A fitted model's guesses for possibly hypothetical materials

Calculations on niobium(110) bonded to scandium diboride (10−11) with ML-r²SCAN+rVV10 (remark: this method failed a lab check) yield an interfacial work of separation of 3.82 J/m2. With ML-r²SCAN, we obtain for a largely disordered Cd3Ca gate on a-Al2O3, with 4.5 interfacial O atoms per nm² (remark: a learned potential made the glass; this method failed a lab check) a WF_eff of 4.12 eV. Calculations on neodymium oxide (0001) (P-3m1) contacted by titanium(0001) (P6_3/mmc) with ML-r²SCAN+rVV10 with HSE06 band edges (remark: this method failed a lab check; 4f levels left out) yield an electron injection barrier of 0.87 eV. Calculations on the Ca5AuSb3(10-12) surface (P6_3/mcm) with ML-r²SCAN yield a surface energy of 0.66 J/m2. With ML-r²SCAN, we obtain for the CoBe3(100) surface (P4/mmm) a surface energy of 2.65 J/m2. With ML-HSE, we obtain for amorphous As59La41 oxide (remark: a learned potential made the glass) a predicted electronic band gap taking tail states into account of 4.91 eV. Calculations on YCo4B4 (I4_1/acd) with ML-GGA-PBEsol yield an electron-phonon resistivity at 300 K of 77 μΩ·cm. Calculations on the interface of β-Al0.75In0.5Ga0.75O3 with β-Al0.25In0.25Ga1.5O3 grown on β-Ga2O3(010) with an ML model of a dielectric-dependent hybrid + SOC (remark: this method failed a lab check) yield a valence band step from β-Al0.25In0.25Ga1.5O3 to β-Al0.75In0.5Ga0.75O3 of 0.03 eV.